{"formula": "Os (10-10)–single-layer InSe interface", "xc": "ML-r2SCAN+rVV10 with HSE06 band edges", "remark": "this method failed a lab check", "electron barrier [eV]": 1.02}
{"formula": "Sc9Ti4N14", "sg": "P42/mnm", "xc": "ML-HSE06", "predicted band gap [eV]": 0.00}